Estimates for ideal, clean interfaces

| crystal | theory | W_sep [J/m2] |
|---|---|---|
| Pna21 CdP2(100) on Pnma GeSe(001) | estimated r2SCAN+rVV10 | 0.46 |
| P21/m MoTe2 (001) with a P-3m1 Ag2F (01-11) overlayer | estimated r2SCAN+rVV10 | 0.79 |